Machine-learning estimates for known or invented materials (not calculations).

crystal & space group & case & method & remark & result \\
\hline
Lu2Mo4O15 & P21/c, no. 14 & molybdenum-site rhenium & ML-r2SCAN with HSE06 band edges & further charges may be stable & transition level above valence band (+1/0) 3.5 eV \\
copper gallium sulfide (110)/yttrium oxide (110) heterointerface & - & - & ML-r2SCAN+rVV10 with HSE06 band edges & - & valence offset (film less substrate) 2.6 eV \\
KTlIn2Cl8 & I-4, no. 82 & - & ML-r2SCAN+rVV10 & - & bulk modulus 16 GPa \\
a-Ge34.3Sr2.2O48.9N14.6 & - & - & ML-r²SCAN & a learned potential made the glass & formation energy -1.7 eV/atom \\
BaSn0.25Hf0.75O3/strontium hafnate heterojunction, strained to PbSnO3 (001) & - & - & an ML model of a dielectric-dependent hybrid+SOC & this method failed a lab check & electron barrier from the first layer into the second 0.2 eV \\
Hf3Zr21Al16N8 & P-6m2, no. 187 & - & ML-r²SCAN & - & energy of formation -1.0 eV per atom \\
ZnCd2As2 & Ibca, no. 73 & temperature: 300 & ML-r²SCAN & - & mean lattice thermal conductivity with one isotope of each element at 300 K by the Boltzmann equation in r2SCAN 0.8 W/(m K) \\
Cs2SrSiS4 & C2, no. 5 & (1 0 1) face & ML-r2SCAN+rVV10 & - & surface energy 0.4 J/m² \\
La2PdSb2 & P63mc, no. 186 & - & ML-r2SCAN+rVV10 & - & shear modulus 34 GPa \\
Sc4Fe3Co & P4/nmm, no. 129 & (1 1 3) face & ML-r²SCAN & - & adsorption energy of H by r2SCAN -1.0 eV \\
Cs2VO3 & Cmcm, no. 63 & - & ML-r2SCAN+U & - & predicted band gap 1.6 eV \\
germanium antimonide & Pmmm, no. 47 & - & ML-r2SCAN, quasi-harmonic to first order & - & mean linear thermal expansion at 300 K by r2SCAN 13 10⁻⁶/K \\